Estimated by a model fitted to DFT

HfO2 (space group P21/c), Pd interstitial, q = +4, monoclinic by ML-predicted r2SCAN => long-range migration barrier 3.56 eV